Machine-learning estimates (not calculations)

Formula & Space group & Case & Theory & Remark & Result \\
\hline
SiO2/HfO2 (amorphous, oxide dipole layer with Sc/Hg = 75/25) & - & - & ML-DFT-r2SCAN & a learned potential made the glass; this method failed a lab check; the HfO2 is largely crystalline & threshold shift -0.488 V \\
LaTh2As3 & Immm & - & ML-r2SCAN+rVV10 & - & predicted band gap 0.00 eV \\
CaSb4Te7 & P-3m1 & - & ML-DFT-PBEsol & - & shear modulus 20.0 GPa \\
Ba2InCdO6 & Fm-3m & - & ML-DFT-r2SCAN & - & shear modulus 44.6 GPa \\
MgZnTe2 & P-4m2 & Li-for-Mg substitution (Li_Mg), at the allowed chemical potentials that minimize its formation energy & ML-r2SCAN+rVV10 with HSE06 band edges & further charges may be stable & formation energy with Fermi level in mid gap 0.02 eV \\
MgIn2S4(100) on a hexagonal MoS2(0001) substrate, lattice match 2 & - & - & ML-r2SCAN+rVV10 with HSE06 band edges & - & valence offset (film less substrate) -1.88 eV \\
Tl(0001) on a LiTaO3(11−20) substrate & - & - & ML-r2SCAN+rVV10 with HSE06 band edges & - & electron barrier 0.88 eV \\
Ni3CuH (111) surface & Pm-3m & - & ML-DFT-r2SCAN & - & surface energy 1.75 J/m² \\
SrMg2O3 & P-3m1 & interstitial Sr & ML-r2SCAN with HSE06 band edges & further charges may be stable & transition level above valence band (+1/0) 5.01 eV \\
Ca4Sb2O(001) on a hexagonal MoTe2(0001) substrate & - & - & ML-r2SCAN+rVV10 with HSE06 band edges & - & valence offset (film less substrate) 0.86 eV \\
Al7O6N3 & F222 & - & ML-DFT-HSE06 & - & predicted band gap 4.97 eV \\
EuSnP & P4/nmm & neutral missing Sn atom (v_Sn), tin chemical potential at its upper limit & ML-r2SCAN+rVV10 & - & defect formation energy 1.29 eV \\
Ir(111) on a WSi2(101) substrate & - & - & ML-r2SCAN+rVV10 & this method failed a lab check & work of separation 4.60 J/m² \\
Bi2O2Se(103) on a Sb2AsS2(20-1) substrate & - & - & ML-r2SCAN+rVV10 with HSE06 band edges & - & valence offset (film less substrate) -1.15 eV \\
Sn2Zn3 & P-3m1 & - & ML-DFT-r2SCAN & - & plasma frequency 7.49 eV \\
WMnIr2 & P4/mmm & - & ML-DFT-r2SCAN & - & predicted band gap 0.00 eV \\
BaRaPuO6 & I-4 & - & ML-DFT-r2SCAN & - & mean electron mass 23.0 electron masses \\
Sr2CdO3 & C2/c & (001) surface & ML-DFT-r2SCAN & - & ionization potential 4.29 eV \\
monolayer PdS2 on AuAl2(111) & - & - & ML-r2SCAN+rVV10 with HSE06 band edges & this method failed a lab check & electron barrier 0.65 eV \\
TiTaVIr3Sn2Bi & Cm & - & ML-G0W0 with spin-orbit coupling & - & predicted band gap 0.87 eV \\
Cr2(SiO4)(Si2O7) & C2/c & neutral O vacancy, O-rich & ML-r2SCAN+U & - & defect formation energy 1.15 eV \\
Ag3TaS4 & I-42m & - & ML-r2SCAN+rVV10 & - & predicted band gap 1.57 eV \\
As–Se–S glass (8 at.% As, 44 at.% Se and 48 at.% S) & - & - & ML-r2SCAN+rVV10 & a learned potential made the glass & density 3.19 g/cm³ \\
Co2HfAl & Fm-3m & - & ML-DFT-r2SCAN & - & energy of formation -0.55 eV per atom \\